According to ML-r2SCAN with HSE06's shift, a-Ga–Si–Se (20 at.% Ga, 52 at.% Si and 28 at.% Se) (remark: a learned potential made the glass; this method failed a lab check) has an estimated Eg (Tauc) of 1.3 eV.

According to ML-r2SCAN, TiTaN3 (Cmcm) has a bulk modulus B0 of 293 GPa.

At the ML-r2SCAN level, K3Mn2TiSe6 (C2/m) shows a ΔEf of -1.2 eV/atom.

At the ML-r2SCAN with HSE06 band edges level, a Ta dopant on a Zr site in ZrO2 (zirconia) (P2_1/c, No. 14) (remark: further charges may be stable) shows a (+1/0) level relative to the valence band maximum of 4.4 eV.

According to ML-r2SCAN with HSE06 band edges, the Ni2Ge/diamond (111) interface (remark: this method failed a lab check) has a barrier height ΦBn of 4.3 eV.

According to ML-r2SCAN with HSE06 band edges, VB2 on Ge(001) (remark: this method failed a lab check) has a barrier height ΦBn of 0.6 eV.

At the ML-r2SCAN+rVV10 level, the Bi–Zn exchange defect in Ra2Zn2Bi2O (P6_3/mmc, No. 194) (charge: 0) shows an energy required to interchange two atoms on nearby lattice sites of 2.6 eV.

According to ML-r2SCAN, a-TaSrOx (Ta:Sr = 69:31) (remark: a learned potential made the glass) has a static dielectric constant ε0 of 16.

At the ML-r2SCAN level, Ag2ZnSnS4 (silver zinc tin sulfide) (Pmn2_1, No. 31) (remark: without LO-TO splitting) shows an ω_max(Γ) of 353 1/cm.

At the ML-r2SCAN level, Ag2PdS2 (Immm) (at 300 K) shows a lattice thermal conductivity κ_pure of isotopically pure material of 1.3 W/(m K).

At the ML-r2SCAN+rVV10 with HSE06 band edges level, the WSi2 (110)/1L-PdS2 contact (remark: this method failed a lab check) shows a barrier height ΦBn of 0.7 eV.

According to ML-r2SCAN+rVV10, C14H10N2O (P-1) has an estimated E_gap of 2.5 eV.

According to ML-r2SCAN+rVV10, a-HfYCaOx (Hf:Y:Ca = 45:42:13) (remark: a learned potential made the glass) has a material density of 6.9 g/cm^3.

According to ML-r2SCAN, Sr2Mg6Al3Cu13Sn3 (Pmm2) has an estimated E_gap of 0.0 eV.

At the ML-HSE06 level, Nb on Mo's site in Y2Mo3O12 (Pba2) (remark: further charges may be stable) shows a (0/−1) level relative to the valence band maximum of 1.4 eV.

At the ML-HSE06 level, the SbAs3Se6(102) surface (P2_1/m, No. 11) (from the bulk band edges) shows an E_vac − E_VBM of 5.2 eV.